ML-HSE06 gives BaAg2SnSe3O in C2/c a high-frequency dielectric constant ε∞ of 6.20.

ML-HSE06 gives monoclinic NaZrNbO₅ in P2₁/c, no. 14 a high-frequency dielectric constant ε∞ of 3.74.

ML-HSE06 predicts that rhombohedral NaCuF₂ in R3̄m, no. 166 has a high-frequency dielectric constant ε∞ of 2.25.

ML-HSE06 predicts that orthorhombic Ni₅Se₃O₁₄ in Cmce, no. 64 has a high-frequency dielectric constant ε∞ of 3.64.

ML-HSE06 gives triclinic SrMgZnAgF₈ in P1̄, no. 2 a high-frequency dielectric constant ε∞ of 2.40.

ML-HSE06 gives Rb2ZrF6 in Cmcm a high-frequency dielectric constant ε∞ of 2.16.

ML-HSE06 gives Sr3Cu3(PO4)4 in C2/c a high-frequency dielectric constant ε∞ of 2.87.

ML-r²SCAN+U and HSE06 predicts that NaNb2InGe2O11 in Fdd2 has a high-frequency dielectric constant ε∞ of 3.97.

ML-r²SCAN and r²SCAN+rVV10 predicts that orthorhombic KLuZnTe₃ in Cmcm, no. 63 has a high-frequency dielectric constant ε∞ of 6.42.

ML-r²SCAN predicts that orthorhombic Rb₂KAlO₃ in Cmme, no. 67 has a high-frequency dielectric constant ε∞ of 2.77.

ML-HSE06 predicts that monoclinic KLaGe in P2/m, no. 10 has a high-frequency dielectric constant ε∞ of 12.2.

ML-HSE06 predicts that tetragonal InPS₄ in P4̄2c, no. 112 has a high-frequency dielectric constant ε∞ of 4.65.